# A fitted model's guesses for known or invented materials (not first-principles results)

| formula | symmetry | theory | E_form [eV per atom] |
|---|---|---|---|
| AgAs2F11 | I4/mcm | ML-DFT (r2SCAN) | -2.09 |
| La2AsI2 | P-3m1 | ML-r²SCAN+rVV10 | -1.80 |
| SrGeSeO6 | P-31c | ML-DFT (r2SCAN) | -1.74 |
| ScNi2Al4 | Pnma | ML-DFT (r2SCAN) | -0.60 |
| NaHfSiAgF12 | C2/m | ML-r²SCAN+rVV10 | -2.99 |
| V2Mn3Ga3 | Immm | ML-DFT (r2SCAN) | -0.24 |
| Cs3Sr9Y2PtO14 | P2_1 | ML-r²SCAN+rVV10 | -2.72 |
| Zn13Sb2Pt34 | P4/mmm | ML-DFT (r2SCAN) | -0.41 |